Learned estimates of DFT results for real and hypothetical materials (not calculations).

ML-r2SCAN+rVV10 run on hexagonal MoSe8W3 (P-6m2) finished: shear modulus = 37.0 GPa
ML-r2SCAN on a learned potential's paths run on cubic zinc gallate (ZnGa2O4) (Fd-3m), migration of the Zn vacancy, ion charge: 2, path: the easiest finished: migration barrier = 0.62 eV
ML-r2SCAN run on a-Zn0.94Ge0.06O0.16N0.6 (remark: a learned potential made the glass) finished: static dielectric constant = 14.6
ML-r2SCAN run on Ti3Mn6Ni2PtRh4 (R-3m), (10-14) surface finished: work function = 3.97 eV
ML-HSE06 run on tetragonal AlCu2InTe4 (I-42m), (101) surface, from the bulk band edges finished: ionization energy = 5.30 eV
ML-r2SCAN+U and HSE06 run on tetragonal CrGaO6Te (P4_2nm) finished: electronic permittivity = 4.27
ML-PBEsol run on Heusler Cu2InLa, (331) surface finished: work function = 3.16 eV
ML-r2SCAN with HSE06's shift run on amorphous Hf74Y15Si11 oxynitride with 49% N (remark: a learned potential made the glass; this method failed a lab check) finished: estimated Tauc gap = 3.40 eV
ML-r2SCAN run on orthorhombic Ga2GeSiY2 (Amm2), Si–Ge antisite pair, charge: 0 finished: energy to exchange two nearby atoms = 0.04 eV
ML-DD-RSH-CAM run on monoclinic MgO4P2 (P2_1/c), V_O (remark: further charges may be stable) finished: transition level above valence band (0/-1) = 5.52 eV
ML-r2SCAN run on tetragonal GeNi4Si (P4mm), Si–Ni antisite pair, charge: 0 finished: energy to exchange two nearby atoms = 1.98 eV
ML-r2SCAN+rVV10 with HSE06 band edges run on tetragonal RuO2 (101)/hexagonal BN (0001) Schottky contact (remark: this method failed a lab check) finished: electron barrier = 3.98 eV
an ML model of a dielectric-dependent hybrid with spin–orbit coupling run on BiScO3/PbZrO3 on PbHfO3(001) (remark: this method failed a lab check) finished: electron barrier from the first layer into the second = 0.26 eV
ML-r2SCAN run on LaIn5 (P6/mmm), (11-21) surface finished: surface energy = 0.51 J/m2
ML-r2SCAN run on orthorhombic manganese molybdate (MnMoO4) (Cmcm) finished: mean lattice thermal conductivity with one isotope of each element at 300 K by the Boltzmann equation in r2SCAN = 4.2 W/(m K)
ML-r2SCAN+rVV10 with HSE06 band edges run on I4/mmm Bi2O2Se(103) on Pna21 MgGeN2(100) finished: valence offset (film less substrate) = 0.84 eV